ML-r²SCAN+rVV10 predicts that NaF (100) on IrSi (011) (remark: this method failed a lab check) has a work of separation of 0.61 J/m².
ML-r²SCAN+rVV10 with HSE06 band edges predicts that Zn (0001) deposited on LiYF$_4$ (112) has an electron barrier of 3.82 eV.
ML-DFT-HSE06 predicts that the (101) surface of Sr2CoTeO6 (P-1) (from the bulk band edges) has an ionization potential of 5.10 eV.
ML-r²SCAN+rVV10 gives FeBi (Cmcm) an estimated band gap of 0.00 eV.
ML-r²SCAN+rVV10 predicts that amorphous carbon-selenium (4 at.% C and 96 at.% Se) (remark: a learned potential made the glass) has a density of 4.11 g/cm³.
ML-DFT-r2SCAN gives As$_2$O$_{26}$Sn$_4$Sr$_{13}$ (Pmn2$_1$) (at 300 kelvin) an isotopically pure lattice thermal conductivity of 1.53 W/(m K).
ML-DFT-r2SCAN predicts that Rh$_8$Sc$_3$Y (P3m1) has a plasma frequency of 3.26 eV.
ML-DFT-r2SCAN predicts that Ag$_{14}$La$_7$Si$_{16}$YZn$_2$ (P4/mmm) has a bulk modulus of 95 GPa.
ML-DFT-HSE06 gives amorphous As52Mg48 oxynitride with 9% N (remark: a learned potential made the glass) an estimated gap with tail states of 4.10 eV.
ML-r²SCAN+rVV10 with HSE06 band edges predicts that MoS$_2$ monolayer in contact with Ta$_2$Se (remark: this method failed a lab check) has an electron barrier of 0.15 eV.
ML-DFT-r2SCAN gives the (010) surface of VMnSi4 (C2/m) a work function of 4.30 eV.
ML-r²SCAN+rVV10 with HSE06 band edges gives P-3m1 Sc2C(01-11) on Fd-3m C(100), fit 3 (remark: this method failed a lab check) an electron barrier of 4.17 eV.
ML-DFT-r2SCAN gives Cs2SiB4O9 (P-1) a hole mass of 15.6 m_e.
ML-DFT-r2SCAN predicts that Ir$_2$Mg$_3$P$_2$ (Cmcm) has an estimated band gap of 0.00 eV.
ML-r²SCAN+rVV10 predicts that BaTe (100) on Li$_2$Te (110), coincidence cell 4 (remark: this method failed a lab check) has a work of separation of 0.39 J/m².
ML-DFT-r2SCAN gives MoNb$_5$W$_5$Zr (F$\bar{4}$3m) an estimated band gap of 0.00 eV.
ML-DFT-r2SCAN gives largely disordered LuBe/a-Al$_2$O$_3$, with 2 O/nm² at the interface (remark: a learned potential made the glass; this method failed a lab check) an effective work function of 3.28 eV.
ML-DFT-r2SCAN predicts that Al$_3$Ca$_2$Pd (P6$_3$/mmc) has a shear modulus of 51 GPa.
ML-DFT-r2SCAN predicts that AlLa (I4$_1$md) has an estimated band gap of 0.00 eV.
ML-RPBE gives an O$_6$PtZr$_2$(101) slab (Pnnm) an adsorption energy of N by RPBE of 1.84 eV.
ML-r²SCAN+rVV10 gives CsGeS$_4$Sb (P2$_1$) an estimated band gap of 2.43 eV.
ML-DFT-r2SCAN gives AgAu$_9$Pt$_2$ (P4/mmm) a shear modulus of 27.0 GPa.
ML-DFT-r2SCAN predicts that MgSi on amorphous ZrO2 (remark: a learned potential made the glass; this method failed a lab check) has an effective work function of 3.58 eV.
ML-r²SCAN+U predicts that Ni$_2$O$_6$W (P3) has a hole mass of 7.9 m_e.